Estimated by a model fitted to DFT

formula & functional & remark & work of separation [J/m²] \\
\hline
β′-TaRu(101) on CaCu5-type ThIr$_5$(10$\bar{1}$0) & ML-predicted r2SCAN+rVV10 & - & 5.13 \\
orthorhombic Cu$_3$Sn(001) on B2 TiTc(100) & ML-predicted r2SCAN+rVV10 & - & 3.33 \\
Fm-3m GeTe(100) on F-43m SiC(100) & ML-predicted r2SCAN+rVV10 & - & 3.98 \\
Pd(111) on TaN(11$\bar{2}$0) (ε-TaN type) & ML-predicted r2SCAN+rVV10 & this method has passed no lab check, and failed one on pairs that react & 2.35 \\
tetragonal FePt(100) on β-Ag$_2$MoO$_4$(110) & ML-predicted r2SCAN+rVV10 & this method failed a lab check: work of separation & 1.8 \\
Fm-3m Pd(100) on Fm-3m ThGe(100) & ML-predicted r2SCAN+rVV10 & - & 3.78 \\
tetragonal Sn(110) on Heusler Co$_2$FeGa(100) & ML-predicted r2SCAN+rVV10 & - & 2.85 \\
cubic BaTe(100) on SiO$_2$(100) [P4$_1$2$_1$2] & ML-predicted r2SCAN+rVV10 & - & 1.74 \\
AlB2-type ThNi$_2$(10$\bar{1}$1) on tetragonal CoSn$_2$(110) & ML-predicted r2SCAN+rVV10 & - & 2.63 \\
orthorhombic Zr$_2$Se(010) on tetragonal HfO$_2$(101) & ML-predicted r2SCAN+rVV10 & this method failed a lab check: work of separation & 2.13 \\
tetragonal TaTe$_4$(110) on fcc Rh(110) & ML-predicted r2SCAN+rVV10 & - & 2.47 \\
I-42d CuInS2(101) on I41/a SrZnF4(101) & ML-predicted r2SCAN+rVV10 & - & 0.92 \\